monoclinic Rb2WBr6 [C2/m] | ML-r²SCAN+U+rVV10 | widest phonon gap: 29 cm-1
P63/mmc Cr2AlC(0001) on P-421m AgYTe2(001) | ML-r²SCAN+rVV10 | shortest distance across: 2.6 Å
rhombohedral BaMgZn17 [R3m] | ML-DFT (r2SCAN) | wavelength (dip in reflectance): 716 nm
cubic Nb5Al2Fe2As3Ru5 [F-43m] | ML-r²SCAN with spin–orbit coupling | conduction spin splitting: 0 meV
Pb2IrO2(SO3)2Br [P21], (10-1) surface | ML-DFT (r2SCAN) | predicted gap at face: 2.0 eV
triclinic MgPd3O6 [P-1] | ML-HSE06, of the electrons alone, at long wavelengths | birefringence: 0.63
trigonal Sr2Y6CoSn4Bi6 [P3m1] | ML-r²SCAN+rVV10 | vibrational free energy (50 K): 18 meV/atom
Ge3MoO6 [P-31c] | ML-DFT (r2SCAN) | distance to the next conduction band of its spin: 0.0 eV
Sc2TeSe2 [C2/m] | ML-r²SCAN+rVV10 and r²SCAN | electron polaron binding: 27 meV
orthorhombic Mg2ThSiN4 [Pmn2_1] | ML-r²SCAN shifted to the HSE06 gap | direct absorption at 589 nm: 0 per μm
tetragonal CaGd2Al2O7 [I4/mmm] | ML-r²SCAN and HSE06 | reflectance below the gap: 0.10
orthorhombic Se2AlB6 [Pbam] | ML-DFT (r2SCAN) | volume: 12 Å³/atom
cubic MgCd3Se4 [P-43m] | ML-DFT (r2SCAN) | Debye temperature of the mean phonon frequency: 268 K
RuIr5 [C2/m] | ML-DFT (r2SCAN) | hydrostatic bulk modulus: 329 GPa
monoclinic ZrIr2Ga8 [C2/m] | ML-DFT (r2SCAN) | volume: 17 Å³/atom
Na3LiTi2O6 [C2/m] | ML-DFT (r2SCAN) | electron density of states mass: 5 m_e
amorphous Si48Na37Y9Sr6 oxide | ML-r²SCAN with HSE06's shift (remark: a learned potential made the glass; this method failed a lab check) | refractive index at 633 nm: 1.56
SnReCl6 [P-31c] | ML-r²SCAN+rVV10 shifted to the HSE06 gap | Abbe number: 9
monoclinic Sr4ScNbO8 [P2_1/c] | ML-r²SCAN+rVV10 | cohesive energy: 6.3 eV/atom
K2Ca2Al4Te4Se7 [P-1] | ML-r²SCAN with spin–orbit coupling | conduction spin splitting: 0 meV
rhombohedral GdY2Fe2BiO9 [R3] | ML-r²SCAN+U | distance to the next valence band of its spin: 0.24 eV
PtSiS3 [C2/m] | ML-r²SCAN shifted to the HSE06 gap with spin–orbit coupling | direct absorption at 589 nm: 0 per μm
tetragonal Sr2V2OS2F2 [I4/mmm] | ML-DFT (r2SCAN) | electron mass (in the ab plane): 0.9 m_e